These calculated values have been blurred a little, so none is exact

1. monoclinic HfO2, Sr_Hf-W_Hf complex: approximate HSE06 depth of the 0/-1 level below the CBM 2.98 eV